Calculated results with some random noise added

Compound	Case	Theory	Result
HfO2	interstitial Pd in charge state 0, monoclinic	approximate HSE06	long-range migration barrier (within the (1 0 0) plane) 2.45 eV
α-Al2O3	N_O-V_O pair	approximate HSE06	binding energy associated with N_O(-1) + v_O(+2) → N_O–v_O(+1) 1.74 eV
4H-SiC	1NN complex of Cl substituting for C with B on the C sublattice	approximate HSE06	E(+2/+1) − E_VBM 2.5 eV